{"compound": "Co(0001) on Sr2TiO4(001) (K2NiF4 structure)", "method": "ML-r²SCAN+rVV10", "remark": "this method failed a lab check", "reversible work per unit area to separate the interface into two free surfaces [J/m2]": 1.11}